Estimates, from a fitted model

# ML-estimated a-axis length [Å]; ML-estimated Knoop hardness [gigapascals]
NaCaBa2F7 (Fd-3m) is 8.54 1.78
Ca0.1Sr0.9Pt3P (I41md) is 6.91 5.2
Ge₂Bi₁.₆Sb₀.₄Te₅ (P3̄m1) is 4.270 0.70
ScRh₃B₀.₈₆C₀.₁₄ (Pm3̄m) is 4.068 9.5
CoS₅Tb₂Zn (I4/mcm) is 7.62 3.85
TaNbMoWO (Im-3m) is 3.918 8.5
BaNi2S3 (P41212) is 6.143 2.59
Ca₀.₁₄Sr₀.₈₆Co₁.₉₂As₂ (I4/mmm) is 3.966 4.90
CuSi₃Zr₅ (P6₃/mcm) is 7.87 9.6
CsGdI4 (I41/a) is 8.52 0.64
As₂O₂Sr (I4/mmm) is 4.899 3.40
AsCaFMg (P4/nmm) is 4.139 4.20
LaCd0.96In0.04Au (P-62m) is 8.15 2.75